Rough figures, taken from calculations and perturbed at random.

The approximate DFT (r2SCAN) functional places the interface segregation energy E_seg with respect to bulk Ge for tin occupying the germanium site at the interface of GaAs grown on (110)-oriented germanium (1.46 × 10¹⁴ atoms per square centimeter) at -0.10 eV.
Entry for the Si₀.₇₅Ge₀.₂₅/Si(110) heterostructure with an interfacial Ge or Si atom replaced by Be (0.6 × 10¹⁴ atoms per square centimeter) (remark: the alloy is an ordered stand-in): approximate DFT (r2SCAN) segregation energy E_seg from the Si₀.₇₅Ge₀.₂₅ interior = about 0.1 eV.
For Cl in an interfacial interstitial site of the GaP/Si(001) heterostructure (1.69 × 10¹⁴ atoms per square centimeter), the approximate hybrid DFT (HSE06) interface segregation energy E_seg with respect to bulk Si is about -0.1 eV.
With the approximate DFT (r2SCAN) functional, the interface segregation energy E_seg with respect to bulk Ge for interstitial oxygen at the interface of germanium grown on (001)-oriented silicon (0.84 × 10¹⁴ atoms per square centimeter) (remark: a nearly equal site gives another shift) works out to -1.76 eV.
Estimated segregation energy E_seg from the AlAs interior for Be_Al or Be_Ga at the AlAs/GaAs(001) interface (1.56 × 10¹⁴ atoms per square centimeter) (approximate DFT (r2SCAN)): -0.4 eV.
When the Si₀.₅Ge₀.₅/Si(001) heterostructure with an interfacial Ge or Si atom replaced by Be (1.69 × 10¹⁴ atoms per square centimeter) (remark: the alloy is an ordered stand-in) is treated with approximate hybrid DFT (HSE06), the interface segregation energy E_seg with respect to bulk Si is -0.55 eV.
The approximate DFT (r2SCAN) prediction for the interface segregation energy E_seg with respect to bulk Ge of Tl replacing Ge or Si at the interface between Ge and the Si(111) substrate (1.95 × 10¹⁴ atoms per square centimeter) is 0.05 eV.
When interstitial F at the Si/Si₀.₇₅Ge₀.₂₅(001) interface (1.66 × 10¹⁴ atoms per square centimeter) (remark: the alloy is an ordered stand-in) is treated with approximate hybrid DFT (HSE06), the interface segregation energy E_seg with respect to bulk Si is about -0.07 eV.
